Neural-network predictions for known or invented materials (not calculations)

Crystal & Symmetry & Case & Method & Remark & Result \\
\hline
CaSiN2 & Pbca & Zr on Si's site & an ML model of the study of a defect (r2SCAN, against HSE06's band edges, with one trapped carrier's self-interaction removed) & further charges may be stable & formation energy of the defect with the Fermi level at mid-gap, under growth conditions that favour it 1.94 eV \\
titanium(IV) sulfite (Ti(SO$_3$)$_2$) & P2$_1$/c & interstitial H atom, in the growth limit that most favours this defect & ML-r2SCAN with HSE06 band edges & further charges may be stable & defect formation enthalpy with the Fermi energy at midgap -0.19 eV \\